# ML estimates for possibly hypothetical materials

[ML-DFT-r2SCAN] Nd₂Mo₂Ge₂C [C2/m]: real part of the relative permittivity at 633 nm = 7.2
[ML-DFT-r2SCAN] Sr₃Ga₃Al₂ [Cmcm]: real part of the relative permittivity at 633 nm = 4.9
[ML-DFT-r2SCAN] Ce₂Au₂Ag [Immm]: real part of the relative permittivity at 633 nm = -7.4
[ML-DFT-r2SCAN] Ba₂In₃Fe₄Si₁₂Ir₅ [P4mm]: real part of the relative permittivity at 633 nm = 8.1
[ML-DFT-r2SCAN] Y11Ir4 [Fm-3m]: real part of the relative permittivity at 633 nm = 4.3
[ML-DFT-r2SCAN] MnCu4Zn7 [P-1]: real part of the relative permittivity at 633 nm = -12.6
[ML-DFT-r2SCAN] CrVSn [I4mm]: real part of the relative permittivity at 633 nm = 14.2
[ML-DFT-r2SCAN] Mg₂TiW₅B₂ [P4/mbm]: real part of the relative permittivity at 633 nm = 1.8